Surrogate-model predictions

Formula; Theory; Work of separation [J/m²]
Hf3Si2(111) grown on ScGe2(010); ML-predicted r²SCAN+rVV10; 3.28